Values estimated by a neural network for materials that may not exist:

Formula & Space group & System & Functional & Remark & Result \\
\hline
P4/nmm LaOF(100)/Pm$\bar{3}$m CsPbCl$_3$(100) heterointerface & - & - & ML-r2SCAN+rVV10 with HSE06 band edges & - & valence band lineup (film measured from the substrate) -2.36 eV \\
MoGa$_2$O$_6$ & #15 & - & ML-r2SCAN and r2SCAN+rVV10 & - & high-frequency dielectric constant ε$_∞$ 3.90 \\
Cd$_3$BeS$_4$ & #160 & - & ML-r2SCAN+rVV10, quasi-harmonic to first order & - & mean linear thermal expansion coefficient at room temperature from r2SCAN 5.1 ppm/°C \\
amorphous Ti40Ga36Sr24 oxide & - & - & ML-r2SCAN with HSE06's shift & a learned potential made the glass; this method failed a lab check & predicted Tauc gap energy E$_T$ 4.54 eV \\
Mg$_2$NiO$_4$ & #65 & (010) slab & ML-r2SCAN & - & surface energy σ 1.20 J m-2 \\
InCrS$_3$ & #36 & - & ML-r2SCAN & - & predicted VBM–CBM gap 1.42 eV \\
amorphous La$_{15}$Se$_{85}$ (at.%) & - & - & ML-r2SCAN+rVV10 & a learned potential made the glass & Young's modulus E 19.1 GPa \\
amorphous Si$_{0.89}$Sc$_{0.11}$O$_{1.49}$N$_{0.3}$ & - & - & an ML model of a learned potential & - & mass density (ρ) 2.50 g/cm3 \\